Rough figures, taken from calculations and perturbed at random

approximate DFT-r2SCAN run on θ-alumina, Li interstitial migration, +1 charge state finished: migration barrier (along [0 1 0]) = 0.06 eV
approximate DFT-r2SCAN run on magnesium oxide, Ar interstitial migration, neutral finished: migration barrier (in all three dimensions) = 0.84 eV
approximate DFT-r2SCAN run on bixbyite indium oxide, Na interstitial migration, +1 charge state finished: migration barrier (in all three dimensions) = 0.92 eV
approximate DFT-r2SCAN run on hexagonal lanthanum oxide, Ni interstitial migration, +2 charge state, unpaired electrons: 2 (remark: The lowest form's or the saddle's largest moves, in the smaller cell and then in HSE06, add up to over 0.8 Å, so HSE06's value is less sure) finished: migration barrier (within the (0 0 1) plane) = 1.31 eV
approximate DFT-r2SCAN run on CaF2 (space group Fm-3m), N migration by the interstitial mechanism, fluorite-type, charge +1, unpaired electrons: 2 finished: migration barrier (in all three dimensions) = 0.7 eV
approximate DFT-r2SCAN run on GaSb (space group F-43m), K migration by the interstitial mechanism, zinc-blende, charge +1 finished: migration barrier (in all three dimensions) = 1.18 eV
approximate DFT-r2SCAN run on BeO (space group P63mc), Zr migration by the interstitial mechanism, wurtzite, charge +4 (remark: In r2SCAN a form with the displaced host atom further from the guest, or the host further rearranged, lies up to 0.1 eV below the lowest compact form) finished: migration barrier (in all three dimensions) = 2.3 eV
approximate DFT-r2SCAN run on fluorite-type cobalt disilicide, H interstitial migration finished: migration barrier (in all three dimensions) = 0.23 eV
approximate DFT-r2SCAN run on bulk 2H-tungsten disulfide, Ga interstitial migration, +1 charge state (remark: r2SCAN's barrier changed by -0.15 eV from the smaller supercell to the larger, so it may not be converged in the cell's size) finished: migration barrier (within the (0 0 1) plane) = 1.33 eV
approximate DFT-r2SCAN run on rhombohedral lanthanum aluminate, S interstitial migration, +2 charge state finished: migration barrier (along [1 2 -1]) = 1.63 eV
approximate DFT-r2SCAN run on zinc-blende boron nitride, Zn interstitial migration, +2 charge state finished: migration barrier (in all three dimensions) = 1.35 eV
approximate DFT-HSE06 run on GaP (space group F-43m), vanadium migration by the interstitial mechanism, zinc-blende, charge 0, unpaired electrons: 5 finished: migration barrier (in all three dimensions) = 0.68 eV
approximate DFT-r2SCAN run on orthorhombic yttrium fluoride, Ge interstitial migration, neutral finished: migration barrier (along [0 1 0]) = 0.34 eV
approximate DFT-r2SCAN run on TiO2 (space group I41/amd), Mo migration by the interstitial mechanism, anatase, charge +4 (remark: If the spin changes on the way, to 2 unpaired electrons, the barrier in r2SCAN could be as low as 1.45 eV; If the spin changes on the way, to 2 unpaired electrons, the barrier in HSE06 could be as low as 1.45 eV) finished: migration barrier (in all three dimensions) = 1.54 eV
approximate DFT-r2SCAN run on monoclinic hafnium oxide, O-vacancy-assisted migration of O-site S, neutral finished: migration barrier (within the (1 0 0) plane) = 2.74 eV
approximate DFT-HSE06 run on SiC (space group F-43m), Pd migration by the interstitial mechanism, 3C, charge +1, unpaired electrons: 1 finished: migration barrier (in all three dimensions) = 1.61 eV